formula  space group  theory  remark  estimated band gap [eV]
CsAgBiCl₆  C2, #5  ML-DD-RSH-CAM with spin-orbit coupling  -  3.13
Be₃Te₈SO₁₆F₁₂  Pm, #6  ML-HSE06+D3  -  4.77
AgHgAlS3  Cc  ML-HSE06  -  1.95
Ba₆Eu₃Ta₂Al₆O₂₀  P-6m2, #187  ML-HSE06  -  1.09
NaCa₂ReH₆  P2₁, #4  ML-HSE06  -  2.84
Au₂GeSeS₂  Cmc2₁, #36  ML-HSE06  -  1.74
PrTbYb₂S₆  Pmmm, #47  ML-HSE06  4f levels left out  1.46
Sc₁₂V₄ZnB₄S₁₇  P1, #1  ML-HSE06  -  0.48
SrFeSi₂O₆  Ama2, #40  ML-DD-RSH-CAM with spin-orbit coupling  -  5.52
CuV₂O₆  P2₁/c, #14  ML-HSE06  -  3.17
Sr2NiPbO6  C2/c  ML-HSE06  -  1.81
Sn3GeS8  P-3m1  ML-HSE06+D3  -  1.87
ZnAuPS₄  I-4, #82  ML-evGW0  -  3.17
RbOsO₄  Pbcn, #60  ML-HSE06  -  1.79
Ca₂ZnSnS₅  Cmc2₁, #36  ML-HSE06  -  1.47
NaCa₄InAs₄  Cm, #8  ML-HSE06  -  1.19
Zr3O2N2I2  P-3m1  ML-HSE06  -  1.65
SrAgPoF  P4/nmm, #129  ML-HSE06  -  1.39
Y₃InS₆  Ia-3, #206  ML-HSE06+D3  -  1.81
Zn₄CuO₅  Cm, #8  ML-HSE06  -  2.45
Ba₂InPuO₆  P-1, #2  ML-DD-r2SCANH with spin-orbit coupling  -  3.34
Ti₂OsIr₂Ge₂  I-42d, #122  ML-HSE06  -  1.07
K₂HgSnS₄  I-42m, #121  ML-HSE06  -  2.84
Si₂SbPdRh₂O₁₂  P4₂nm, #102  ML-HSE06  -  0.62
CsCuSeS₃  P2₁3, #198  ML-HSE06  -  2.90
ordered Cs₀.₅K₀.₅GaBr₄  R-3, #148  ML-HSE06  -  4.95
Ca₂HfO₄  I4₁/amd, #141  ML-HSE06  -  5.38
Na₄CaSi₂Te₆  C2, #5  an ML model of an optimally tuned hybrid with spin-orbit coupling  -  3.11
RbW₄O₁₂  Pnna, #52  ML-HSE06  -  0.00
Na₂RaBr₆  P-1, #2  ML-HSE06  -  2.88
Rb₄ZnSnBi₂O₂  C2/m, #12  ML-HSE06  -  0.93
Bi₃HfS₄  P-43m, #215  ML-HSE06  -  0.00